Source of all values: a machine-learned model estimating the named method's output, not calculations or measurements. Some random noise has been added.

Note that the ML-HSE06 trapping energy (energy released when the neutral cluster binds one more neutral interstitial) for a vacancy with three Zn on neighbouring lattice sites in Ge after capturing an interstitial N atom is about 3.6 eV.
System: the nearest-neighbour configuration of the Cu_Si substitutional defect and Zr on the Si sublattice in SiGe (F-43m); functional: ML-HSE06; pair binding energy (neutral charge states, negative if unbound): about 1.19 eV.
The entry for H on the Si sublattice in the first coordination shell of the Mg-on-Si substitution in SiGe, ordered as zinc blende (the real alloy is random) (remark: all defects neutral) records the ML-HSE06 binding energy as 1.53 eV.
According to ML-r2SCAN, the interface segregation energy (referenced to the dopant inside the semiconductor, negative if the best interface site attracts it) for the V (bcc)/SiGe(001) interface with Be on the Si sublattice (remark: an idealized interface) equals -1.12 eV.
Within ML-r2SCAN, the work of separation after relaxation for the Cr(110)/LaOBr(001) (matlockite structure) interface with S at an areal density of 10.7 nm^-2 (remark: not checked against measurements) comes to about 0.1 J/m².
This section concerns Ta3N5(011) (pseudobrookite structure) coated with Ir(001), with C at an areal density of 6.2 nm^-2 at the boundary (remark: not checked against measurements), whose separation energy per unit area (after relaxation, impurity kept on the side that minimizes the energy) in ML-r2SCAN is 1.4 J/m².
The binding energy obtained with ML-HSE06 for the first-neighbour pair formed by the Y-on-Ti substitution and Na at a site normally held by Ti in TiO2 (P42/mnm) (remark: all defects neutral) is -0.61 eV.
ML-HSE06 puts the pair binding energy for substitutional Sb on the S site as a nearest neighbour of one Li atom in place of a host Zn atom in ZnS (F-43m) (remark: all defects neutral) at about 0.39 eV.
At the ML-HSE06 level, the neutral complex binding energy for the Si vacancy as a nearest neighbour of the Hf_Si substitutional defect in SiGe, ordered as zinc blende (the real alloy is random) is about 2.6 eV.
